Surrogate-model predictions

| formula | space group | system | theory | result |
|---|---|---|---|---|
| Si | - | Na–Na complex (Naᵢ–Naᵢ) | ML-estimated HSE | pair binding energy (> 0 is attractive) for (Naᵢ–Naᵢ)•• formed from Naᵢ• + Naᵢ• -0.36 eV |
| monoclinic HfO₂ | No. 14 | Y–B complex (YHf–BHf) | ML-HSE | pair binding energy (> 0 is attractive) for n-type limit, E_F = E_c -0.29 eV |